Properties predicted by machine learning for real and hypothetical materials (not calculations):

calcium beryllium gallium nitride CaBe₄GaN₄ (C2/m) / ML-DFT (r2SCAN) / average lattice thermal conductivity κ_L at 300 K without isotope scattering (Boltzmann transport equation, r2SCAN): 13.3 W m-1 K-1
LiSc₂SbO₆ (R3), T = 300 K / ML-DFT (r2SCAN) / lattice thermal conductivity κ_l in the absence of isotopic disorder: 7.0 W m-1 K-1
LaMo2O7F (P2/c), at 300 K / ML-DFT (r2SCAN) / lattice thermal conductivity κ_l in the absence of isotopic disorder: 1.70 W m-1 K-1
cesium tantalum iridium oxide Cs₂Ta₆Ir₂O₁₉ (Pbcn) / ML-DFT (r2SCAN) / average lattice thermal conductivity κ_L at 300 K without isotope scattering (Boltzmann transport equation, r2SCAN): 3.01 W m-1 K-1
RhVO4 (Cmcm), at 300 K / ML-DFT (r2SCAN) / lattice thermal conductivity κ_l in the absence of isotopic disorder: 32.2 W m-1 K-1
rubidium potassium tantalum selenide Rb₂KTaSe₄ (I-42m), T = 300 K / ML-r2SCAN+rVV10 / lattice thermal conductivity κ_l in the absence of isotopic disorder: 0.39 W m-1 K-1
CdGa10O16 (R3m) / ML-DFT (r2SCAN) / average lattice thermal conductivity κ_L at 300 K without isotope scattering (Boltzmann transport equation, r2SCAN): 6.9 W m-1 K-1
AgBi₂CuO₂Se₂ (P-4m2), T = 300 K / ML-DFT (r2SCAN) / lattice thermal conductivity κ_l in the absence of isotopic disorder: 0.83 W m-1 K-1